Surrogate-model predictions

diamond (C), Mg_C-Li_i pair by surrogate HSE06 (remark: shallow levels aren't counted) → position of the +1/0 level above the VBM 1.39 eV
monoclinic HfO2 (space group P21/c), Cr at an interstitial site in the first coordination shell of Si at a site normally held by O by estimated HSE06 (remark: shallow levels aren't counted) → ε(+1/0) referenced to the valence band edge 3.11 eV